Estimated by a model fitted to DFT

c-boron nitride, V_B–Mg_B
functional: ML-predicted HSE06
remark: shallow levels aren't counted
transition level below conduction band (0/-1): 4.1 eV